Surrogate-model predictions

We ran estimated r2SCAN+rVV10 on BaAg$_5$ (0001)/AgGaS$_2$ (103) (remark: this method failed a lab check: work of separation) and found that its work of separation is 1.51 J/m^2.